Output of a DFT surrogate for known or invented materials

ML-r2SCAN+rVV10 gives a HfGe$_{2}$(010) [Cmcm]/LaMg$_{3}$(110) [Fm$\bar{3}$m] junction (remark: this method failed a lab check) an ideal work of separation of 2.52 J/m2. ML-r2SCAN+rVV10 predicts that a Te$_{2}$O$_{5}$(001) [P2$_{1}$]/ZnTe(100) [F$\bar{4}$3m] junction, lattice match 2 (remark: this method failed a lab check) has an ideal work of separation of 0.78 J/m2.